{"compound": "MnGaAl2(301) slab", "space_group": "No. 139", "method": "ML-r2SCAN", "surface energy [J/m²]": 1.02}
{"compound": "NaNi", "space_group": "No. 227", "method": "ML-r2SCAN", "modulus of rigidity [GPa]": 24.2}